ML estimates (not calculations).

monolayer MoSSe (S side down) on Mg(0001) by ML-r2SCAN+rVV10 => unrelaxed work of separation 0.70 J/m²
Zn6InAgAs [Immm] by ML-DFT-r2SCAN => predicted band gap 0.00 eV